Q: What does ML-r²SCAN give for a dilute Ir solute in Pd (space group Fm-3m)?
A: The heat of solution ΔH$_{sol}$ from the pure element is 0.46 eV.

Task: estimate the ML-DD-r²SCANH with spin-orbit coupling result for ordered GeTe$_{0.25}$S$_{0.75}$ (space group P2$_1$).
Answer: predicted electronic band gap 1.28 eV

Task: estimate the ML-r²SCAN result for MoNbSi4 (space group P4/mmm).
Answer: predicted electronic band gap 0.00 eV

Task: estimate the ML-HSE06 with spin–orbit coupling result for In0.75Ga0.25P/ZnS0.375Se0.3125Te0.3125 on In0.625Al0.375As(110) (remark: this method failed a lab check).
Answer: barrier height for holes going from In$_{0.75}$Ga$_{0.25}$P to ZnS$_{0.375}$Se$_{0.3125}$Te$_{0.3125}$ 0.10 eV

Task: estimate the ML-r²SCAN+rVV10 result for amorphous phosphorus lanthanum titanium silicon oxide (P$_{0.54}$La$_{0.23}$Ti$_{0.13}$Si$_{0.1}$O$_{2.155}$) (remark: a learned potential made the glass).
Answer: volumetric mass density 3.65 g/cm³

Q: What does ML-HSE06 with spin–orbit coupling give for InAs/Zn0.5625Mg0.4375S0.625Se0.375 on In0.0625Al0.9375P(001) (remark: this method failed a lab check)?
A: The barrier height for holes going from InAs to Zn$_{0.5625}$Mg$_{0.4375}$S$_{0.625}$Se$_{0.375}$ is 1.97 eV.

Q: What does ML-r²SCAN+rVV10 with HSE06 band edges give for the cubic ThO$_2$(110)/cubic MgTe$_2$(100) interface?
A: The barrier height for holes going from ThO$_2$ to MgTe$_2$ is -2.09 eV.

Task: estimate the ML-r²SCAN+rVV10 result for cubic Ge(111)/tetragonal AlGaAs$_2$(100) [zincblende (110)] (remark: this method failed a lab check).
Answer: work of separation W$_{sep}$ 1.63 J/m^2

Q: What does ML-r²SCAN give for CuSr$_{10}$Ge$_4$B$_{24}$N$_{36}$ (space group P-1) (at 300 kelvin)?
A: The isotopically pure lattice thermal conductivity is 6.7 W/(m K).

Q: What does an ML model of a learned potential give for amorphous Ge52Se48?
A: The volumetric mass density is 4.66 g/cm³.

Q: What does ML-r²SCAN+U give for CrAs$_3$O$_9$ (space group Cc) (remark: without LO-TO splitting)?
A: The highest phonon wavenumber at q = 0 (without LO–TO splitting) is 1006 cm^-1.

Q: What does ML-r²SCAN with HSE06 band edges give for a Na-for-Sr substitution in W$_2$Zn$_2$SrBa$_3$O$_{12}$ (space group R3m) (growth conditions most conducive to defect formation) (remark: further charges may be stable)?
A: The formation energy for E$_F$ in the middle of the band gap is 0.47 eV.

Q: What does ML-r²SCAN+rVV10 with HSE06 band edges give for the tetragonal Na$_2$HgO$_2$(110)/cubic GaSb(110) interface?
A: The barrier height for holes going from Na$_2$HgO$_2$ to GaSb is -2.70 eV.

Task: estimate the ML-r²SCAN+rVV10 result for cubic RbMnF$_3$(100)/antifluorite Na$_2$Te(111), lattice match 2 (remark: this method failed a lab check).
Answer: work of separation W$_{sep}$ 0.71 J/m^2

Task: estimate the ML-r²SCAN result for Cu$_3$RhLa$_2$ (space group Pmm2).
Answer: Drude plasma frequency 3.82 eV

Task: estimate the ML-r²SCAN with hybrid band edges result for amorphous Ti0.8Ge0.2O2 on GaN (remark: a learned potential made the glass; this method failed a lab check).
Answer: ΔE$_c$ (barrier for electrons) 0.91 eV

Q: What does ML-r²SCAN give for amorphous Fe-B-Hf alloy (10 at.% B and 3 at.% Hf, balance Fe) (remark: a learned potential made the glass; the modulus is about 15% above a fully relaxed glass's)?
A: The Young's modulus is 151 GPa.

Q: What does ML-r²SCAN+U give for Sc$_3$TmO$_6$ (space group Cmm2) (remark: 4f levels left out)?
A: The predicted electronic band gap is 3.77 eV.

Task: estimate the ML-r²SCAN result for the (2 1 -1) surface plane of BeB$_6$C (space group C2/m).
Answer: surface formation energy 2.69 J/m^2

Q: What does ML-r²SCAN give for Ba3Y2Ge7 (space group R-3m)?
A: The shear modulus is 30.1 GPa.

Q: What does ML-r²SCAN+rVV10 give for amorphous Y-doped Al$_2$O$_3$ (13 cation % Y) (remark: a learned potential made the glass)?
A: The formation energy is -3.32 eV per atom.

Task: estimate the ML-r²SCAN+rVV10 with HSE06 band edges result for the cubic ErAuSn(110)/cubic GaN(110) interface (remark: 4f levels left out).
Answer: barrier height for holes going from ErAuSn to GaN 2.32 eV

Task: estimate the ML-r²SCAN with HSE06 band edges result for V on Al's site in AlVO4 (space group I41/a) (in the growth that favours it most) (remark: further charges may be stable).
Answer: formation energy for E$_F$ in the middle of the band gap 0.17 eV

Task: estimate the ML-r²SCAN+rVV10 result for C$_8$H$_8$ClNO$_2$ (space group P2$_1$).
Answer: electron band mass 6.1 m_0